# Surrogate-model predictions for possibly hypothetical materials (not first-principles results)

[ML-r2SCAN+rVV10 with HSE06 band edges] cubic MgTe2(110)/orthorhombic ScAlN2(010) [wurtzite (10-10)]: valence-band offset (film minus the substrate) = 1.10 eV